MgZn3Te3Se (P4_2/mmc), (211) facet / ML-r2SCAN+rVV10 / surface energy γ 0.50 J m-2
CeTa3O9 (C2/m) / ML-r2SCAN+U / electron band mass 0.69 m0
CaSb3 (C2/m) / ML-r2SCAN+rVV10 / modulus of rigidity 20.7 GPa
Pt2Al (Pnma), (110) facet / an ML model of the study of adsorption in HSE06+D4 (starting from r2SCAN's structures) / ΔE_ads(CO) at the HSE06-D4 level -1.82 eV
glassy Hf-Al-Ge-Zr-O (cation ratio Hf:Al:Ge:Zr = 58:16:14:12) / ML-DFT-r2SCAN (remark: a learned potential made the glass) / static relative permittivity εr 16.3
Ba2ZnBiP (P21/m) / ML-r2SCAN+rVV10 / modulus of rigidity 17.0 GPa
ruthenium aluminide (110)/cadmium fluoride (111) stack / ML-r2SCAN+rVV10 (remark: this method failed a lab check) / work of separation 0.97 J m-2
amorphous Al80Fe20 oxynitride with 63% N / ML-r2SCAN+rVV10 (remark: a learned potential made the glass) / E 191 GPa